Surrogate-model predictions

Q: What does ML-r2SCAN give for Sr_i(+2) in garnet Y3Al5O12?
A: The migration energy is 1.13 eV.

Task: estimate the estimated r2SCAN result for As_O with a neighbouring V_O [+3] in Y2O3 in Ia-3 (bixbyite).
Answer: migration energy 1.86 eV

Q: What does surrogate HSE06 give for the V_Si-Fe_i pair in silicon?
A: The pair binding energy at total charge 0 is 2.1 eV.

Task: estimate the ML-estimated r2SCAN result for Ge-site Mo with an adjacent Ge vacancy in charge state -1 in Ge in Fd-3m (diamond-cubic).
Answer: activation energy for migration 1.41 eV

Task: estimate the ML-predicted HSE06 result for a chlorine atom at an interstitial site beside potassium in place of one silicon atom in 4H-SiC in P63mc.
Answer: complex binding energy with E_F at the conduction band's bottom 0.85 eV

Q: What does ML-predicted HSE06 give for a complex of N at a site normally held by Si and P occupying one Si site at nearest-neighbour separation in zinc-blende SiGe (an ordered alloy) (remark: shallow levels aren't counted)?
A: The +1/0 level, VBM-referenced is 0.35 eV.

Task: estimate the ML-HSE06 result for a single Zn atom replacing Si and substitutional Sn on the Si site side by side in α-quartz SiO2 (remark: shallow levels aren't counted).
Answer: transition level above valence band (+1/0) 0.34 eV

Task: estimate the surrogate HSE06 result for diffusing Mn interstitials carrying total charge +4 in monoclinic ZrO2.
Answer: rate-limiting migration barrier 2.38 eV